ML MoSSe (S side down) on a ZrSiS electrode
functional: ML-r2SCAN+rVV10 with HSE06 band edges
remark: this method failed a lab check
electron barrier: 0.55 eV

HfPd₅Pb₂ (I4/mmm)
functional: ML-DFT-r2SCAN
shear modulus: 25.9 GPa

Fm-3m Al(111) on Cmcm ZrSi2(001), fit 3
functional: ML-r2SCAN+rVV10
remark: this method failed a lab check
work of separation: 1.95 J/m²

RbSi₂P₃ (C2/c)
functional: ML-rev-vdW-DF2
estimated band gap: 0.92 eV

a-HfSiO₄ with a crystalline MoTi metal gate
functional: ML-DFT-r2SCAN
remark: a learned potential made the glass; this method failed a lab check
effective work function: 4.10 eV

Rb2NiSe3 (Pnma)
functional: ML-DFT-r2SCAN
bulk modulus: 20.8 GPa

ordered Ba₀.₇₅Sr₀.₂₅F₂ (Pnma), 300 K
functional: ML-DFT-r2SCAN
isotopically pure lattice thermal conductivity: 2.20 W/(m K)

TaB(010) (Cmcm)/Sb₂TeSe₂(0001) (R3m)
functional: ML-r2SCAN+rVV10 with HSE06 band edges
remark: this method failed a lab check
electron barrier: -0.11 eV